Machine-learning estimates, not calculations

| formula | theory | remark | work of separation W_sep [J m⁻²] |
|---|---|---|---|
| TiRe(100)/RbErO2(10-14) | estimated r2SCAN+rVV10 | this method failed a lab check: work of separation | 1.46 |
| interface between Y(0001) and diamond-structured C(111) | estimated r2SCAN+rVV10 | this method failed its lab check | 2.31 |